Calculated results with some random noise added

When the P–Fe complex (P_N–Fe_Ga) in wurtzite GaN (P63mc) is calculated with approximate HSE, the complex binding energy (energy released on pairing) for neutral pair from neutral constituents is 0.18 eV.

When the P–F complex (P_Si–F_C) in 4H-SiC is calculated with approximate HSE, the complex binding energy (energy released on pairing) for F_C[2+] + P_Si[+] ⇌ (F_C-P_Si)[3+] is -0.43 eV.

We ran approximate HSE on the N–N complex (N_i–N_i) in monoclinic HfO2 (remark: N_i can rearrange into a lower defect) and found that its complex binding energy (energy released on pairing) for N_i[−] + N_i[−] ⇌ (N_i-N_i)[2−] is 1.25 eV.

We ran approximate r²SCAN on interstitial F diffusion in bulk 2H-WS2 (q=-1) (remark: r2SCAN's barrier changed by -0.12 eV from the smaller supercell to the larger, so it may not be converged in the cell's size) and found that its migration barrier within the (0 0 1) plane is 1.5 eV.

When interstitial Sb diffusion in α-quartz SiO2 (q=+3) is calculated with approximate r²SCAN (remark: The lowest form's or the saddle's largest moves, in the smaller cell and then in HSE06, add up to over 0.8 Å, so HSE06's value is less sure), the ΔEm ([0 0 1] direction) is 0.82 eV.

When Al on B's site next to N on B's site in h-BN (P63/mmc) is calculated with approximate HSE, the (+/2+) CTL above the VBM is 0.8 eV.

When a vacancy of O next to a vacancy of O in Si2N2O (Cmc21) is calculated with approximate HSE (remark: v_O–v_O(+4) may not be converged), the (2+/4+) CTL above the VBM is -0.06 eV.

When the Y–La complex (Y_Hf–La_Hf) in ordered Hf0.5Zr0.5O2 (Pc) (ordered alloy phase) is calculated with approximate HSE (remark: the host may rearrange around La_Hf–Y_Hf(+1); the host may rearrange around La_Hf(+1)), the complex binding energy (energy released on pairing) for La_Hf[+] + Y_Hf[0] ⇌ (La_Hf-Y_Hf)[+] is 0.95 eV.